At the ML-r²SCAN level, Cr2CuInS4 [P-3m1] shows an energy separation ΔE to the next valence band of 0.010 eV.
According to ML-r²SCAN, AgO8PaV2 [P42/mmc] has an energy separation ΔE to the next valence band of 0.000 eV.